Estimated by a model fitted to DFT

alpha-quartz SiO2, F substituting for O and interstitial Be on neighbouring sites; ML-HSE06 (remark: shallow levels aren't counted); transition level below conduction band (+3/+1) 5.41 eV
C in Fd-3m, nearest-neighbor pair of Si at a C site and Pt on the C site; ML-estimated HSE06; binding energy for Pt_C(+1) + Si_C(0) → Pt_C–Si_C(+1) -0.12 eV
cuprite Cu2O, complex of Zn occupying one Cu site and the Ni_Cu substitutional defect at nearest-neighbour separation; estimated HSE06; binding energy (positive if they attract) (Ni_Cu(-1) + Zn_Cu(0) → Ni_Cu–Zn_Cu(-1)) 0.2 eV
monoclinic ZrO2, Mn-on-Zr substitution paired with substitutional Re on the Zr site at nearest-neighbour distance; ML-HSE06 (remark: shallow levels aren't counted); energy of the -2/-3 transition above the valence band top 5.01 eV
anatase TiO2, S on O's site next to interstitial K; ML-predicted HSE06 (remark: shallow levels aren't counted); +8/+7 thermodynamic level (from VBM) 0.52 eV
zinc-blende BAs, Mn_B-V_B pair in charge state 0; ML-predicted HSE06; migration barrier 3.72 eV
o-HfO2 in Pca21, Li_i defect directly beside the Si_Hf substitutional defect; estimated HSE06; pair binding energy for a Fermi level at the host's own trapped hole's level 0.62 eV
germanium, Nb_Ge-V_Ge pair in the -1 charge state; ML-estimated r2SCAN; migration enthalpy 1.66 eV
hexagonal La2O3, 1NN complex of a single O vacancy with the Ti_La substitutional defect; estimated HSE06; binding energy (positive if they attract) (Ti_La(-1) + v_O(-2) → Ti_La–v_O(-3)) 0.48 eV
HfZrO4 in Pc, Cu_Hf substitutional defect directly beside one Ba atom in place of a host Zr atom, an ordered alloy; estimated HSE06 (remark: shallow levels aren't counted); thermodynamic +1/0 level above the valence band 0.6 eV
α-Al2O3, Li in place of one Al atom next to substitutional Zr on the Al sublattice; estimated HSE06; binding energy (positive if they attract) (Li_Al(-2) + Zr_Al(0) → Li_Al–Zr_Al(-2)) 0.32 eV
Pt in Fm-3m, Nb(Pt) diffusing via V(Pt), fcc; surrogate r2SCAN; hopping barrier for long-range diffusion 1.47 eV
tetragonal rutile SnO2, Sr substituting for Sn beside Si substituting for Sn; ML-predicted HSE06; binding energy, neutral complex from neutral partners 1.23 eV
bixbyite In2O3, substitutional Hf on the In site in the first coordination shell of one Sc atom in place of a host In atom; ML-estimated HSE06; binding energy (positive if they attract) (Hf_In(+1) + Sc_In(0) → Hf_In–Sc_In(+1)) 0.08 eV
beta-Ga2O3, complex of Si substituting for Ga and the Fe_Ga substitutional defect at nearest-neighbour separation; estimated HSE06; Fermi-level-dependent binding energy at mid-gap 0.02 eV
tetragonal GeO2, nearest-neighbor pair of a Cr_i interstitial and a Co atom at an interstitial site; surrogate HSE06; binding energy of the pair in charge state +4 -0.98 eV
zinc-blende ZnS, As substituting for S directly beside Li occupying one Zn site; ML-predicted HSE06 (remark: shallow levels aren't counted); thermodynamic charge transition level (+2/+1) from the valence band 0.02 eV
AlAs in F-43m, interstitially diffusing Ar in the 0 charge state, zinc-blende; estimated r2SCAN; migration enthalpy 1.13 eV
h-BN, substitutional Na on the B site and one Sn atom in place of a host B atom side by side; surrogate HSE06; reaction energy gain for Na_B(-2) + Sn_B(0) → Na_B–Sn_B(-2) 1 eV
C-type Y2O3, Na-on-Y substitution with the N_O substitutional defect as its nearest neighbour; estimated HSE06; binding energy for all-neutral constituents 3.48 eV
rock-salt MgO, Ag_Mg-Sn_Mg pair; ML-predicted HSE06 (remark: shallow levels aren't counted); thermodynamic charge transition level (+2/+1) from the valence band 1.45 eV
β-Si3N4, Be atom occupying a Si site paired with a Li atom at an interstitial site; ML-HSE06 (remark: shallow levels aren't counted); 0/-1 level relative to the VBM 0.63 eV
NiSi, Ca_Ni + V_Ni complex, orthorhombic; ML-r2SCAN; migration enthalpy 2.54 eV
zircon, ZrSiO4, La on Si's site next to Mg on Zr's site; ML-estimated HSE06 (remark: shallow levels aren't counted); transition level below conduction band (-1/-2) 4.75 eV
sinoite (Si2N2O), H atom at an interstitial site beside C on the Si site; surrogate HSE06 (remark: shallow levels aren't counted); transition level above valence band (+1/-1) 3.51 eV
3C-SiC in F-43m, C at a site normally held by Si next to the Co interstitial; surrogate HSE06; reaction energy gain for C_Si(0) + Co_i(+2) → C_Si–Co_i(+2) 1.24 eV
wurtzite GaN, complex of a Re atom occupying a Ga site and a missing Ga atom; surrogate HSE06 (remark: shallow levels aren't counted); +3/+2 level, VBM-referenced 0.18 eV
zinc-blende ZnSe, La substituting Zn and migrating via a Zn vacancy in the -1 charge state; ML-HSE06; hopping barrier for long-range diffusion 1.81 eV
CaF2 in Fm-3m, In_Ca-Mn_i complex; surrogate HSE06 (remark: shallow levels aren't counted); ε(+3/+2) above the valence band maximum 3.8 eV
zinc-blende GaAs in F-43m, Cl substituting for As and substitutional Be on the Ga site side by side; ML-estimated HSE06 (remark: shallow levels aren't counted); transition level below conduction band (+1/-1) 0.14 eV
wurtzite AlN in P63mc, H_i defect and Fe substituting for Al side by side; surrogate HSE06; neutral complex dissociation energy 2.35 eV
2H-WSe2 in P63/mmc, Ge_W-N_Se complex; ML-predicted HSE06 (remark: shallow levels aren't counted); transition level for 0/-1 relative to the VBM 0.27 eV